Machine-learning estimates for materials that may not exist (not first-principles results).

ML-r2SCAN on a learned potential's paths run on SnIn3Au8 (space group Cm, #8), gold vacancy (V_Au) diffusion, path: the easiest finished: migration barrier E_m = 0.46 eV